# Predictions of a model fitted to DFT

Al3Au2 (space group R-3, #148)
functional: ML-r2SCAN
solar absorptance α_s (opaque): 35.6 %

CaNbRu2 (space group Fm-3m, #225)
functional: ML-r2SCAN
solar absorptance α_s (opaque): 41.8 %

TbNi2B2N (space group I4/mmm)
functional: ML-r2SCAN
solar absorptance α_s (opaque): 46.6 %

BaIr3Fe2 (space group P6/mmm)
functional: ML-r2SCAN
solar absorptance α_s (opaque): 36.1 %

Fe3CoB3 (space group C2/m, #12)
functional: ML-r2SCAN
solar absorptance α_s (opaque): 42.1 %

LaPt8H2 (space group Immm)
functional: ML-r2SCAN
solar absorptance α_s (opaque): 37.3 %

ScReGe (space group P4/nmm, #129)
functional: ML-r2SCAN
solar absorptance α_s (opaque): 48.3 %

Cu6AlGe (space group I4/mmm, #139)
functional: ML-r2SCAN
solar absorptance α_s (opaque): 25.6 %

ZrRuAl2 (space group P21/m, #11)
functional: ML-r2SCAN
solar absorptance α_s (opaque): 44.5 %

Sc2Ir2Cu3 (space group C2/m)
functional: ML-r2SCAN
solar absorptance α_s (opaque): 41.5 %

MgTiSnNi (space group F-43m)
functional: ML-r2SCAN
solar absorptance α_s (opaque): 47.3 %

Mo5Os4Ir15 (space group C2/m, #12)
functional: ML-r2SCAN
solar absorptance α_s (opaque): 30.1 %